Surrogate-model predictions for real and hypothetical materials.

crystal, method, remark, result
InxAl1−xP (x = 0.25)/In0.1875Al0.0625Ga0.75P heterojunction on In0.25Al0.75As(001), ML-HSE06 with spin–orbit coupling, this method failed a lab check, band offset CBM(In0.1875Al0.0625Ga0.75P) − CBM(In0.25Al0.75P) 0.16 eV
AlAs0.25Sb0.75/In0.25Al0.75As0.875P0.125 on GaSb(110), ML-HSE06 with spin–orbit coupling, this method failed a lab check, band offset CBM(In0.25Al0.75As0.875P0.125) − CBM(AlAs0.25Sb0.75) -0.62 eV
InP/InxGa1−xP (x = 0.5) heterojunction on InP(110), ML-HSE06 with spin–orbit coupling, this method failed a lab check, band offset CBM(In0.5Ga0.5P) − CBM(InP) -0.02 eV
InAs/In0.6875Al0.3125P0.5Sb0.5 on InAs(001), ML-HSE06 with spin–orbit coupling, this method failed a lab check, band offset CBM(In0.6875Al0.3125P0.5Sb0.5) − CBM(InAs) 0.89 eV